Rough figures, taken from calculations and perturbed at random

approximate HSE06 predicts that C on O's site next to Si on Al's site in α-Al2O3 has a charge-conserving binding energy for C_O(-1) + Si_Al(+1) → C_O–Si_Al(0) of 1.53 eV. approximate HSE06 gives carbon on the oxygen site paired with titanium in place of one gallium atom in β-Ga2O3 (C2/m) (remark: C_O–Ti_Ga(+6) has rearranged away from the named sites; C_O–Ti_Ga(+6) may not be converged; the host may rearrange around C_O–Ti_Ga(+5); C_O–Ti_Ga(+5) may not be converged; the host may rearrange around C_O–Ti_Ga(+6)) a position of the +6/+5 level above the VBM of 1.2 eV. approximate HSE06 gives substitutional Al on the B site adjacent to Mg occupying one B site in hexagonal BN (remark: Al_B–Mg_B(-1) is lower with its parts further apart) a binding energy of the complex formed via Al_B(0) + Mg_B(-1) → Al_B–Mg_B(-1) of 0.62 eV. approximate r2SCAN gives Mo_Pt with a neighbouring V_Pt in fcc Pt a migration enthalpy (in all three dimensions) of 2.55 eV. approximate HSE06 gives N on O's site next to a vacancy of O in zircon-type ZrSiO4 a neutral complex dissociation energy of 0.84 eV. approximate HSE06 predicts that the S_O-O_i complex in monoclinic HfO2 (remark: S_O–O_i(+6) has rearranged away from the named sites; S_O–O_i(+6) may not be converged; S_O–O_i(+4) has rearranged away from the named sites) has a +6/+4 level relative to the VBM of 1.05 eV. approximate HSE06 gives interstitial O as a nearest neighbour of a single Ge atom replacing Si in 4H-SiC a fixed-charge binding energy (q = 0) of -0.03 eV. approximate HSE06 gives a complex of the O_N substitutional defect and Fe occupying one Ga site at nearest-neighbour separation in wurtzite GaN (P63mc) a binding energy (positive if they attract) (Fe_Ga(-1) + O_N(+1) → Fe_Ga–O_N(0)) of 0.36 eV. approximate HSE06 predicts that an extra, interstitial F atom in crystalline InGaZnO4, with Ga and Zn ordered in rows (remark: F_i(+1) can rearrange into a lower defect; F_i can rearrange into a lower defect) has a (+1/0) level measured from the valence band maximum of 0.47 eV. approximate HSE06 gives As interstitial, q = +1 in GaP (F-43m) (zinc-blende) a rate-limiting migration barrier (in all three dimensions) of 0.79 eV. approximate HSE06 predicts that a C atom occupying an O site next to a Ge atom occupying a Zr site in m-ZrO2 (remark: the host may rearrange around C_O–Ge_Zr(+6); C_O–Ge_Zr(+6) may not be converged) has a +6/+4 level relative to the VBM of 1.63 eV. approximate HSE06 predicts that C occupying one O site and a single Cu interstitial on neighbouring sites in alpha-quartz SiO2 (P3221) (remark: C_O–Cu_i(+3) may not be converged; the host may rearrange around C_O–Cu_i(+3)) has a reaction energy gain for C_O(+2) + Cu_i(+1) → C_O–Cu_i(+3) of -1.68 eV. approximate HSE06 gives the C_N-V_Al pair in wurtzite AlN (remark: C_N–v_Al can rearrange into a lower defect; v_Al can rearrange into a lower defect) a binding energy with the Fermi level at mid-gap of -0.04 eV. approximate HSE06 gives the V_O defect as a nearest neighbour of W substituting for Hf in Hf0.5Zr0.5O2 in hafnia's polar orthorhombic form, with Hf and Zr in alternate (001) planes (remark: some electrons of W_Hf–v_O(-3) may be the host's own; some electrons of W_Hf–v_O(-4) may be the host's own) a -3/-4 charge-state transition energy above the VBM of 5.25 eV. approximate HSE06 predicts that the 1NN complex of one Zr atom in place of a host La atom with one Sr atom in place of a host La atom in hexagonal La2O3 has a binding energy (positive if they attract) (Fermi level at the conduction band's bottom) of -0.31 eV. approximate r2SCAN gives H interstitial with charge -1 in Y2O3 (Ia-3) (bixbyite) (remark: The lowest form's or the saddle's largest moves, in the smaller cell and then in HSE06, add up to over 0.8 Å, so HSE06's value is less sure) a migration enthalpy (in all three dimensions) of 1.53 eV. approximate HSE06 predicts that phosphorus replacing a germanium atom in α-quartz GeO2 (P3121) (remark: the host may rearrange around P_Ge(-1)) has a transition level above valence band (+1/-1) of 4.96 eV. approximate HSE06 gives the nearest-neighbour pair of the N-on-O substitution and an interstitial H atom in rutile SnO2 (P42/mnm) (remark: N_O–H_i(+5) may not be converged; the host may rearrange around N_O–H_i(+5)) a transition level above valence band (+5/+2) of 0.6 eV. approximate HSE06 predicts that La on Ca's site next to interstitial F in fluorite CaF2 (remark: the host may rearrange around La_Ca–F_i(-1)) has a 0/-1 thermodynamic level (from VBM) of 8.69 eV. approximate r2SCAN predicts that Ru atom at an interstitial site carrying total charge 0 in WS2 (P63/mmc) (bulk 2H, unpaired electrons: 2) has a migration barrier (within the (0 0 1) plane) of 0.86 eV. approximate HSE06 gives Se occupying one P site and the In monovacancy on neighbouring sites in zinc-blende InP (F-43m) (remark: Se_P–v_In(+1) can rearrange into a lower defect; Se_P–v_In can rearrange into a lower defect) a +1/0 level, VBM-referenced of -0.33 eV. approximate HSE06 predicts that the nearest-neighbour configuration of a single Sr vacancy and Mg at a site normally held by Ti in tetragonal SrTiO3 (remark: sensitive to the host's soft mode; the perfect host can distort, which the reference lacks; Mg_Ti–v_Sr(-4) may not be converged) has a pair binding energy at total charge -4 of 0.37 eV. approximate r2SCAN gives C_O + V_O complex, q = 0 in In2O3 (bixbyite) (remark: r2SCAN's barrier changed by -0.36 eV from the smaller supercell to the larger, so it may not be converged in the cell's size) a migration enthalpy (at least along [1 1 1]) of 1.98 eV. approximate HSE06 predicts that copper at a gallium site paired with a V_As vacancy in zinc-blende GaAs has a +1/-1 level relative to the VBM of 0.69 eV.